# Learned estimates of DFT results for known or invented materials

ML-HSE06 with spin–orbit coupling run on In0.9375Al0.0625As/Ge0.9375Sn0.0625 on In0.125Al0.875Sb(001) (remark: this method failed a lab check) finished: electron barrier from the first layer into the second = -0.11 eV
ML-HSE06 with spin–orbit coupling run on SiGe (96.875% Ge)/CdMgS (6.25% Cd) interface grown on Si0.125Ge0.875(001) (remark: this method failed a lab check) finished: electron barrier from the first layer into the second = 0.38 eV